Surrogate-model predictions

estimated HSE06 gives a complex of carbon at an oxygen site and substitutional yttrium on the titanium sublattice in anatase TiO2 [I41/amd] (remark: shallow levels aren't counted) a CBM-referenced depth of ε(0/-2) of 0.14 eV.